Surrogate-model predictions

Compound, Symmetry, Case, Functional, Remark, Result
4H-SiC, P63mc, Be on Si's site next to In on Si's site, ML-estimated HSE, shallow levels aren't counted, E_CBM - E(2-/-) 2.03 eV
o-hafnium dioxide, Pca2_1, nearest-neighbor Ni(i)–V(O) pair, surrogate HSE, -, "pairing energy (E_F at the CBM, positive if bound) 1.09 eV"
m-zirconium oxide, -, nearest-neighbor Te(O)–Sc(Zr) pair, ML-estimated HSE, shallow levels aren't counted, E(3+/5+) - E_VBM 0.87 eV